Gd$_{3}$ScO$_{6}$(100) surface (No. 36), from the bulk band edges | ML-HSE06 | ionization potential: 5.01 eV
cubic LiI (100)/orthorhombic SrSi$_{6}$N$_{8}$ (100) interface | ML-r2SCAN+rVV10 with HSE06 band edges | valence offset (film less substrate): 0.41 eV